Estimates from a network trained on simulations for known or invented materials (not simulated directly).

## glassy Hf–Ga–Ge–Zn–O (23.9 at.% Hf, 6.7 at.% Ga, 2.5 at.% Ge, 2.1 at.% Zn and 64.9 at.% O)
ML-r2SCAN+rVV10 results
remark: a learned potential made the glass
per-atom formation energy: -3.20 eV/atom